# Machine-learning estimates for possibly hypothetical materials

Calculations on Na2Ga2Te3 (R32) with ML-r²SCAN yield a phonon free energy Fph(50 K) of 20.4 meV atom⁻¹.

With ML-r²SCAN, we obtain for Mg2CoGe2 (C2/m) an interband imaginary permittivity ε″ at 0.5 eV of 37.9.